Estimated by a model fitted to DFT

According to ML-r2SCAN+rVV10, Pbca ZnSb(010) on P63/mmc LaSeF(10-10) has a work of separation of 0.3 J m⁻².

According to ML-r2SCAN+rVV10, cubic BP(100) on rhombohedral Ba₂PCl(10-14) has a work of separation of 1.8 J m⁻².

According to ML-r2SCAN+rVV10, tetragonal CrO₂(100) on tetragonal NiF₂(101) (remark: this method failed a lab check: work of separation) has a work of separation of 1.5 J m⁻².

At the ML-r2SCAN+rVV10 level, tetragonal Y₂BiO₂(101) on monoclinic YNbO₄(010) (remark: this method failed a lab check: work of separation) shows a work of separation of 1.1 J m⁻².

At the ML-r2SCAN+rVV10 level, Fm-3m TbTe(100) on Fdd2 Ba3P4(110) (remark: this method failed a lab check: work of separation) shows a work of separation of 0.7 J m⁻².

At the ML-r2SCAN+rVV10 level, C2/m Pt3Si(110) on P-62m Pd2Si(11-21) shows a work of separation of 3.2 J m⁻².

At the ML-r2SCAN+rVV10 level, Pm-3m LaPb3(111) on P63/mmc MoSe2(0001) (remark: this method failed a lab check: work of separation) shows a work of separation of 0.4 J m⁻².

According to ML-r2SCAN+rVV10, cubic InP(110) on rhombohedral KTbS₂(0001) has a work of separation of 0.2 J m⁻².

According to ML-r2SCAN+rVV10, Fd-3m YPt2(110) on P42/mnm RuO2(100) has a work of separation of 3 J m⁻².

At the ML-r2SCAN+rVV10 level, Hf(0001)/LaAlO₃(10−10) (remark: this method failed a lab check: a work of adhesion's change between two substrates) shows a work of separation of 2.4 J m⁻².

At the ML-r2SCAN+rVV10 level, α-Al(100) on cubic ScSb(100) shows a work of separation of 1.1 J m⁻².

According to ML-r2SCAN+rVV10, Pb(001) on HfN(001) (rock salt structure) (remark: this method has passed no lab check, and failed one on pairs that react) has a work of separation of 1.4 J m⁻².

According to ML-r2SCAN+rVV10, P4/mmm TaRu(110) on Pnma Cr3C(010) has a work of separation of 5.7 J m⁻².

According to ML-r2SCAN+rVV10, cubic SrMg(110) on orthorhombic LaScO₃(001) (remark: this method failed a lab check: work of separation) has a work of separation of 1.5 J m⁻².

At the ML-r2SCAN+rVV10 level, Cu₃Au(111)/MoSi₂(101) (remark: this method has passed no lab check, and failed one on pairs that react) shows a work of separation of 3.2 J m⁻².

According to ML-r2SCAN+rVV10, Os(0001) on Sc-ended ScB2(0001) (aluminium diboride structure) (remark: this method has passed no lab check, and failed one on pairs that react) has a work of separation of 4.7 J m⁻².

At the ML-r2SCAN+rVV10 level, orthorhombic Sn₂S₃(001) on tetragonal Cu₂HgSiTe₄(110) shows a work of separation of 0.3 J m⁻².

According to ML-r2SCAN+rVV10, rhombohedral PtTe(0001) on orthorhombic Ag₂BaSnS₄(010) (remark: this method failed a lab check: work of separation) has a work of separation of 0.4 J m⁻².

According to ML-r2SCAN+rVV10, Ca(111) on Zr-ended Zr2SnC(0001) (211 MAX structure) (remark: this method has passed no lab check, and failed one on pairs that react) has a work of separation of 2 J m⁻².

At the ML-r2SCAN+rVV10 level, orthorhombic Ag₂SO₄(001) on monoclinic SrBiO₃(011) shows a work of separation of 1.1 J m⁻².

At the ML-r2SCAN+rVV10 level, K(110)/LaInO₃(001) (remark: this method failed a lab check: a work of adhesion's change between two substrates) shows a work of separation of 1 J m⁻².

At the ML-r2SCAN+rVV10 level, tetragonal PdHg(101) on monoclinic Y₂Si₂O₇(010) (remark: this method failed a lab check: work of separation) shows a work of separation of 0.8 J m⁻².

At the ML-r2SCAN+rVV10 level, bcc Cr(110) on orthorhombic Mo₂C(101) shows a work of separation of 4.1 J m⁻².

At the ML-r2SCAN+rVV10 level, Pm-3m NdZn(100) on Pnma PtSi(011) shows a work of separation of 3 J m⁻².

According to ML-r2SCAN+rVV10, Pb(111)/PdCoO₂(01−12) (remark: this method has passed no lab check, and failed one on pairs that react) has a work of separation of 1.2 J m⁻².

According to ML-r2SCAN+rVV10, rhombohedral RbTmO₂(0001) on cubic SrF₂(110) has a work of separation of 0.3 J m⁻².

According to ML-r2SCAN+rVV10, D8m V₅Si₃(101) on rhombohedral Al₂O₃(01-12) (remark: this method failed a lab check: work of separation) has a work of separation of 2.1 J m⁻².

At the ML-r2SCAN+rVV10 level, face-centered cubic Au(100) on hexagonal KSnAs(10-10) (remark: this method failed a lab check: work of separation) shows a work of separation of 1.2 J m⁻².

At the ML-r2SCAN+rVV10 level, β-Mn-type Mo₃Al₂C(100) on hexagonal YSi₂(11-20) shows a work of separation of 2.8 J m⁻².

According to ML-r2SCAN+rVV10, trigonal Sb₂Te(0001) on triclinic HfZrO₄(001) [baddeleyite (001)] (remark: this method failed a lab check: work of separation) has a work of separation of 0.4 J m⁻².

According to ML-r2SCAN+rVV10, P63/mmc Cr2AlC(10-10) on P63/mmc Ti(10-10) has a work of separation of 3.7 J m⁻².

According to ML-r2SCAN+rVV10, ferroelectric orthorhombic HfO₂(110) on K2NiF4-type Ba₂ZrS₄(001) has a work of separation of 1.5 J m⁻².